Sc2SnO4F2 (Pnma) by ML-r²SCAN -> sub-gap reflectivity R 0.088